Within ML-r2SCAN+U+rVV10 and HSE06, trigonal VMo2Se2Po4 [P3m1, no. 156] is found to have a static dielectric constant of 16.

an amorphous SiO2/HfO2 gate stack with 10.9×10¹⁴ cations/cm² in its 50% Mo–50% Na oxide dipole layer was studied in ML-DFT (r2SCAN) (remark: a learned potential made the glass; this method failed a lab check; the HfO2 is largely crystalline), where its ΔVT equals -1.09 V.

Within ML-DFT (r2SCAN), W at infinite dilution in copper (Cu) is found to have an impurity solution energy relative to its pure element of 2.6 eV.

the interface of In0.25Al0.3125Ga0.4375N with AlxGa1−xN (x = 0.125), strained to Al0.625Ga0.375N (10−10) was studied in ML-HSE06 + SOC (remark: this method failed a lab check), where its barrier height for holes going from In0.25Al0.3125Ga0.4375N to Al0.125Ga0.875N equals 0.2 eV.

Within ML-DFT (r2SCAN), tetragonal Dy5Tl3 [I4/mcm, no. 140] (remark: 4f levels left out) is found to have a predicted E_gap of 0.0 eV.

Within ML-r2SCAN, quasi-harmonic to first order, cubic Ca10YZrIn6Mo6 [Pm-3m, no. 221] is found to have a direction-averaged linear expansion coefficient αL(300 K) computed with the r2SCAN functional of 13 ×10⁻⁶ K⁻¹.

Within ML-r2SCAN+rVV10, a (112) slab of orthorhombic C2H3Cl3GaN [Pnma, no. 62] is found to have a specific surface energy of 0.2 J m-2.

Sb replacing Sn (Sb_Sn) in orthorhombic SrAu2SnSe4 [I222, no. 23] was studied in ML-hybrid DFT (HSE06) (remark: further charges may be stable), where its trap level Et − Ev (0/1-) equals 0.7 eV.

Within ML-r2SCAN+rVV10, rhombohedral C6H9AsCa6 [R3c, no. 161] is found to have a predicted E_gap of 2.1 eV.

Zr0.59Al0.33Fe0.08 glass was studied in ML-DFT (r2SCAN) (remark: a learned potential made the glass), where its formation energy relative to the pure elements equals -0.2 eV/atom.

Within ML-r2SCAN+rVV10 with HSE06 band edges, F replacing Se (F_Se) in orthorhombic ordered MgSe0.75S0.25 [Pmn21, no. 31] (remark: further charges may be stable) is found to have a trap level Et − Ev (1+/0) of 3.1 eV.

the a-B0.9Ga0.1O1.9/4H-SiC interface was studied in ML-r2SCAN with hybrid band edges (remark: a learned potential made the glass; this method failed a lab check), where its barrier height for electrons going from 4H-SiC to B0.9Ga0.1O1.9 equals 3.1 eV.

the GaN(110) (F-43m)/MnSe(100) (Fm-3m) heterojunction was studied in ML-r2SCAN+rVV10 with HSE06 band edges, where its barrier height for holes going from GaN to MnSe equals -1.7 eV.

monoclinic GeOF2 [P21, no. 4] was studied in ML-DFT (r2SCAN), where its shear modulus equals 11 GPa.

the interface of In0.0625Ga0.9375As0.1875P0.8125 with Al0.5625Ga0.4375As0.625Sb0.375, strained to Ge (110) was studied in ML-HSE06 + SOC (remark: this method failed a lab check), where its barrier height for electrons going from In0.0625Ga0.9375As0.1875P0.8125 to Al0.5625Ga0.4375As0.625Sb0.375 equals -0.1 eV.

Vanadium replacing W in hexagonal ordered W0.5Mo0.5Se2 [P-6m2, no. 187] (defect formation energy minimized over growth conditions) was studied in ML-r2SCAN+rVV10 with HSE06 band edges (remark: further charges may be stable), where its formation energy (EF = Eg/2) equals -0.1 eV.

N replacing O (N_O) in hexagonal AgAuAl2O4 [P-6m2, no. 187] was studied in an ML model of the study of a defect (r2SCAN, against HSE06's band edges) (remark: further charges may be stable), where its defect formation enthalpy at mid-gap EF under the growth conditions most favourable to the defect equals 4.5 eV.

Within ML-PBE0, tetragonal LiIn(SO4)2 [I-4, no. 82] is found to have an ε∞ of 2.9.

HgMgTeS [R3m] was studied in ML-GW (G₀W₀@HSE06), where its predicted E_gap equals 1.1 eV.

Within ML-r2SCAN with HSE06 band edges, Mo2B on CdS(10-10) (remark: this method failed a lab check) is found to have an electron barrier height of 0.1 eV.

Within ML-r2SCAN+rVV10, monoclinic ordered GeTe0.5S0.5 [P21/m, no. 11] (for T = 300 K) is found to have an isotope-pure lattice thermal conductivity (LTC) of 1.8 W/m-K.

Within ML-DFT (r2SCAN), CaSe2 [Pa-3] is found to have an isotropic average of the lattice thermal conductivity tensor at 300 K without isotopic disorder (phonon Boltzmann equation, r2SCAN meta-GGA) of 2.2 W/m-K.

amorphous Zr0.9Sr0.1O1.9 on GaN was studied in ML-r2SCAN with hybrid band edges (remark: a learned potential made the glass; this method failed a lab check), where its barrier height for electrons going from GaN to Zr0.9Sr0.1O1.9 equals 1.5 eV.

Within ML-DFT (r2SCAN), orthorhombic Zr6InBi [Amm2, no. 38] is found to have a bare plasma frequency ωpl of 2.5 eV.

triclinic Bi2S6O21 [P-1, no. 2] was studied in ML-DFT (r2SCAN), where its me* equals 4 m_0.

amorphous Y51Hf49 oxynitride with 42% N was studied in ML-r2SCAN+rVV10 (remark: a learned potential made the glass), where its elastic modulus equals 127 GPa.

A (0001) slab of trigonal MgNi2Sn2 [P-3m1, no. 164] was studied in ML-RPBE, where its specific surface energy equals 0.6 J m-2.

Within ML-r2SCAN+rVV10, amorphous Ga30In16Te54 (remark: a learned potential made the glass) is found to have a formation energy relative to the pure elements of -0.3 eV/atom.

the Sr2Ta2O7(010) (Cmcm)/GeS(100) (Pnma) heterojunction was studied in ML-r2SCAN+rVV10 with HSE06 band edges, where its barrier height for holes going from Sr2Ta2O7 to GeS equals -2.7 eV.

Within ML-DD-r2SCANH with spin-orbit coupling, tetragonal Rb2CaGeSe4 [I-42m, no. 121] is found to have a predicted E_gap of 3.8 eV.

Interstitial B in Bi2Se2S [Pnma] was studied in an ML model of the study of a defect (r2SCAN+rVV10, against HSE06's band edges) (remark: further charges may be stable), where its defect formation enthalpy at mid-gap EF under the growth conditions most favourable to the defect equals 0.2 eV.

The (110) surface of SrLaGaTiO6 [F-43m] was studied in ML-DFT (r2SCAN), where its ionization potential equals 6.4 eV.